Surrogate-model predictions

| Compound | Symmetry | Case | Functional | Complex binding energy (neutral pair from neutral constituents, energy cost of separating the pair) [eV] |
|---|---|---|---|---|
| HfSiO4 | I4_1/amd, #141 | In substitutional on Si next to an interstitial F atom | estimated HSE | 1.34 |